Machine-learning estimates, not calculations

Formula, Space group, System, Theory, Remark, Result
o-HfO2, No. 29, nearest-neighbor Cr_i–P_Hf pair, estimated HSE06, -, binding energy (positive if they attract) (P_Hf(+1) + Cr_i(0) → P_Hf–Cr_i(+1)) 1.32 eV
wurtzite AlN, -, nearest-neighbor C_i–Sc_Al pair, estimated HSE06, -, binding energy (positive if they attract) (between neutral defects) 0.54 eV
monoclinic ZrO2, P21/c, C on Zr's site next to I on O's site, ML-estimated HSE06, -, binding energy (positive if they attract) (between neutral defects) 2.85 eV
tetragonal SrTiO3, I4/mcm, Fe on Ti's site next to a vacancy of Sr, ML-HSE06, -, binding energy (positive if they attract) (Fermi level at mid-gap) -0.24 eV
tungstenite (WS2), No. 194, nearest-neighbor Re_W–Mo_W pair, ML-estimated HSE06, shallow levels aren't counted, transition level above valence band (0/-1) 1.51 eV
rutile GeO2, No. 136, nearest-neighbor Zn_Ge–C_Ge pair, ML-predicted HSE06, -, binding energy (positive if they attract) (between neutral defects) 1.01 eV
tetragonal SnO2, No. 136, "oxygen-vacancy-assisted migration of oxygen-site iodine, rutile, +3 charge state", ML-predicted r2SCAN, -, migration barrier 2.45 eV
diamond cubic Si, No. 227, nearest-neighbor Fe_i–Cl_i pair, surrogate HSE06, shallow levels aren't counted, transition level below conduction band (+2/+1) 1 eV